Estimates for ideal, clean interfaces

## Im-3m Ir3Ge7(110) on I-42d CuGaTe2(110)
estimated r²SCAN+rVV10 results
remark: this method failed a lab check: work of separation
ideal work of separation (W_sep): 1.49 J m-2

## interface between Ir(001) and MgTiO3(10−14)
estimated r²SCAN+rVV10 results
remark: this method failed a lab check: a work of adhesion's change between two substrates
separation work: 1.3 J m-2

## LuIr2(111) with a Ti3AlN(111) overlayer
estimated r²SCAN+rVV10 results
ideal work of separation (W_sep): 5.46 J m-2

## Y2BiO2(103) with a CoAl(110) overlayer
estimated r²SCAN+rVV10 results
ideal work of separation (W_sep): 1.75 J m-2

## P21/m V2O5(001) on R3m MoS2(0001)
estimated r²SCAN+rVV10 results
ideal work of separation (W_sep): 0.22 J m-2

## I4/mmm WSi2(101) on Pm-3n Nb3Sn(110)
estimated r²SCAN+rVV10 results
ideal work of separation (W_sep): 5.08 J m-2

## Na2S(111) with a Cu3Au(111) overlayer
estimated r²SCAN+rVV10 results
remark: this method failed a lab check: work of separation
ideal work of separation (W_sep): 0.56 J m-2

## Ag2BaGeS4(110) with a ThSe(100) overlayer
estimated r²SCAN+rVV10 results
remark: this method failed a lab check: work of separation
ideal work of separation (W_sep): 0.86 J m-2

## NbSb2(10-1) with a Ni3Si(100) overlayer
estimated r²SCAN+rVV10 results
ideal work of separation (W_sep): 2.73 J m-2

## Bi2O2Se(101) with a SrGa4(101) overlayer
estimated r²SCAN+rVV10 results
remark: this method failed a lab check: work of separation
ideal work of separation (W_sep): 1.02 J m-2

## Ir2P(100) with a Pt2Si(100) overlayer
estimated r²SCAN+rVV10 results
ideal work of separation (W_sep): 4.24 J m-2

## RuAl(110) with a Hf5Ge3(10-10) overlayer
estimated r²SCAN+rVV10 results
ideal work of separation (W_sep): 4.24 J m-2

## interface between Re(0001) and KCl(001)
estimated r²SCAN+rVV10 results
remark: this method failed a lab check: a work of adhesion's change between two substrates
separation work: 0.36 J m-2

## Cmcm TiSi2(001) on I4/mcm SrS2(112)
estimated r²SCAN+rVV10 results
remark: this method failed a lab check: work of separation
ideal work of separation (W_sep): 1.14 J m-2

## TiSi2(001) [Fddd] with a Cu2GeTe3(101) overlayer
estimated r²SCAN+rVV10 results
ideal work of separation (W_sep): 1.77 J m-2

## Y2O3(110) with a Ga2AsP(100) [zincblende (110)] overlayer
estimated r²SCAN+rVV10 results
ideal work of separation (W_sep): 1.64 J m-2